# Machine-learning estimates for known or invented materials (not first-principles results)

## gallium chromium sulfide (GaCr₃S₅) [#1]
ML-r2SCAN+rVV10 results
average lattice thermal conductivity κ_L at 300 K without isotope scattering (Boltzmann transport equation, r2SCAN): 3.17 W/mK

## KBiTe4 [P4/nbm], at 300 K
ML-r2SCAN+rVV10 results
κ_L (isotopically pure): 0.79 W/mK

## sodium telluride (Na₂Te₂) [#194], T = 300 K
ML-r2SCAN+rVV10 results
κ_L (isotopically pure): 0.84 W/mK

## lead platinum oxide (PbPt₂O₆) [#162], T = 300 K
ML-r2SCAN results
κ_L (isotopically pure): 17.9 W/mK

## ordered Rb₀.₇₅K₀.₂₅GaO₂ [#19], T = 300 K
ML-r2SCAN results
κ_L (isotopically pure): 1.01 W/mK

## NiTi2O5 [Cmcm], at 300 K
ML-r2SCAN+U results
κ_L (isotopically pure): 8.4 W/mK

## BaLaCoO4 [I4mm], at 300 K
ML-r2SCAN+U results
κ_L (isotopically pure): 6.6 W/mK

## CaCr3O8 [C2/m], at 300 K
ML-r2SCAN+U results
κ_L (isotopically pure): 4.2 W/mK

## strontium calcium magnesium telluride (Sr₅Ca₄MgTe₁₀) [#166], temperature: 300
ML-r2SCAN results
average lattice thermal conductivity κ_L at 300 K without isotope scattering (Boltzmann transport equation, r2SCAN): 3.8 W/mK

## PtSc2ZrO6 [Cm], at 300 K
ML-r2SCAN results
κ_L (isotopically pure): 8.2 W/mK

## ordered Hf₀.₅Zr₀.₅Cu₃SnO₇ [#53], T = 300 K
ML-r2SCAN results
κ_L (isotopically pure): 5.7 W/mK

## K2HfF6 [C2/c], at 300 K
ML-r2SCAN results
κ_L (isotopically pure): 1.32 W/mK

## Ca₂Li₂SiTe [#14], T = 300 K
ML-r2SCAN results
κ_L (isotopically pure): 2.09 W/mK

## gadolinium scandium telluride (GdScTe₃) [#185], T = 300 K
ML-r2SCAN results
κ_L (isotopically pure): 1.82 W/mK

## SrCu2Se2 [Fddd], temperature: 300
ML-r2SCAN results
average lattice thermal conductivity κ_L at 300 K without isotope scattering (Boltzmann transport equation, r2SCAN): 0.92 W/mK

## CdCO₃ [#167], T = 300 K
ML-r2SCAN+U results
κ_L (isotopically pure): 4.3 W/mK

## lutetium yttrium oxide (Lu₅Y₁₁O₂₄) [#1], T = 300 K
ML-r2SCAN results
κ_L (isotopically pure): 9.8 W/mK

## GaIn₂Ta₃Si₃N₁₂ [#9], T = 300 K
ML-r2SCAN results
κ_L (isotopically pure): 13.1 W/mK

## KZnGa3P4 [P3m1], temperature: 300
ML-r2SCAN results
average lattice thermal conductivity κ_L at 300 K without isotope scattering (Boltzmann transport equation, r2SCAN): 9.4 W/mK

## CaWO4 [P21/c]
ML-r2SCAN results
average lattice thermal conductivity κ_L at 300 K without isotope scattering (Boltzmann transport equation, r2SCAN): 2.40 W/mK

## InMoO4 [P21/c], at 300 K
ML-r2SCAN+U results
κ_L (isotopically pure): 6.7 W/mK

## nickel holmium oxide (NiHoO₃) [#146], T = 300 K
ML-r2SCAN+U results
κ_L (isotopically pure): 6.2 W/mK

## ordered Hg₀.₂Zn₀.₈Se [#119], T = 300 K
ML-r2SCAN results
κ_L (isotopically pure): 2.70 W/mK

## ordered ZnIn₀.₅Ga₀.₅S₂ [#121]
ML-r2SCAN results
average lattice thermal conductivity κ_L at 300 K without isotope scattering (Boltzmann transport equation, r2SCAN): 4.5 W/mK

## TiMg₂GeO₆ [#146], T = 300 K
ML-r2SCAN results
κ_L (isotopically pure): 10.2 W/mK

## magnesium zirconium selenide (MgZrSe₃) [#62]
ML-r2SCAN+rVV10 results
average lattice thermal conductivity κ_L at 300 K without isotope scattering (Boltzmann transport equation, r2SCAN): 2.27 W/mK

## Cd₃Mn₃TlGeAs₃Se₁₂ [#146], temperature: 300
ML-r2SCAN+rVV10 results
average lattice thermal conductivity κ_L at 300 K without isotope scattering (Boltzmann transport equation, r2SCAN): 0.56 W/mK

## copper niobium selenide (Cu₃NbSe₄) [#121], T = 300 K
ML-r2SCAN results
κ_L (isotopically pure): 3.5 W/mK

## KZnAs [P63/mmc], temperature: 300
ML-r2SCAN results
average lattice thermal conductivity κ_L at 300 K without isotope scattering (Boltzmann transport equation, r2SCAN): 4.2 W/mK

## AgCuFeF6 [C2/c], at 300 K
ML-r2SCAN+U results
κ_L (isotopically pure): 1.20 W/mK

## zinc manganese aluminum sulfide (ZnMnAl₄S₈) [#81], T = 300 K
ML-r2SCAN+rVV10 results
κ_L (isotopically pure): 10.7 W/mK

## ordered Rb₂Zn₀.₅Cd₀.₅Pb [#12], T = 300 K
ML-r2SCAN results
κ_L (isotopically pure): 0.40 W/mK